Estimates for ideal, clean interfaces

| Compound | Functional | Remark | W_sep [J/m^2] |
|---|---|---|---|
| I-42d CaGeN2(001) on Cmc21 Ca3Ti2O7(100) | estimated r²SCAN+rVV10 | - | 2 |
| Mg(10-11) grown on Co2Al9(011) | estimated r²SCAN+rVV10 | - | 1.89 |
| P-3m1 PtSe2(0001) on P21/c SrNb2O6(011) | estimated r²SCAN+rVV10 | this method failed a lab check: work of separation | 0.34 |
| HfN(100) grown on NaBr(100) | estimated r²SCAN+rVV10 | this method failed a lab check: work of separation | 0.45 |
| BeS(111)B grown on Ge4As2Te7(0001) | estimated r²SCAN+rVV10 | - | 0.37 |
| Ce(111) in contact with GeO2(100) (rutile structure) | estimated r²SCAN+rVV10 | this method failed a lab check: a work of adhesion's change between two substrates | 4.07 |
| NbGa3(112) grown on NaRhO2(0001) | estimated r²SCAN+rVV10 | this method failed a lab check: work of separation | 0.8 |
| Ir(111) grown on trigonal SiO2(10-10) | estimated r²SCAN+rVV10 | this method failed a lab check: work of separation | 2.66 |
| F-43m InP(100) on P4/nmm Ba2OTe(001) | estimated r²SCAN+rVV10 | - | 0.52 |
| La2TiO5(001) grown on tetragonal BaTiO3(110) | estimated r²SCAN+rVV10 | - | 1.55 |
| Ni2Ge(100) grown on Sb2S3(100) | estimated r²SCAN+rVV10 | this method failed a lab check: work of separation | 0.98 |
| Hf5Al3N(10-10) grown on Ga2AsP(112) [zincblende (110)] | estimated r²SCAN+rVV10 | this method failed a lab check: work of separation | 2.12 |
| Co2AlSi2(11-20) grown on YGe(111) | estimated r²SCAN+rVV10 | - | 2.5 |
| Co2MnSi(110) grown on AgAlTe2(101) | estimated r²SCAN+rVV10 | this method failed a lab check: work of separation | 1.51 |
| Ni2In3(01-11) grown on PbBrF(001) | estimated r²SCAN+rVV10 | this method failed a lab check: work of separation | 0.34 |
| V3Si(110) grown on Ag2SeO4(011) | estimated r²SCAN+rVV10 | this method failed a lab check: work of separation | 5.1 |
| CuSe2(010) grown on Ca2Ge(001) | estimated r²SCAN+rVV10 | this method failed a lab check: work of separation | 1.9 |
| P4/mmm TiAl(001) on F-43m BAs(111)A | estimated r²SCAN+rVV10 | this method failed a lab check: work of separation | 4.11 |
| Re(0001) grown on V3Si(100) | estimated r²SCAN+rVV10 | - | 5.42 |
| Fm-3m Rh(110) on Pm-3m KHgF3(100) | estimated r²SCAN+rVV10 | this method failed a lab check: work of separation | 2.3 |
| Xe(111) grown on BaAl2O4(0001) | estimated r²SCAN+rVV10 | - | 0.16 |
| HfSiS(001) grown on K2PdCl6(100) | estimated r²SCAN+rVV10 | this method failed a lab check: work of separation | 0.22 |
| P-31c Ti3O(0001) on P-3m1 BaMg2As2(0001) | estimated r²SCAN+rVV10 | this method failed a lab check: work of separation | 1.81 |
| Cu3Al(100) grown on AuZn(100) | estimated r²SCAN+rVV10 | - | 2.66 |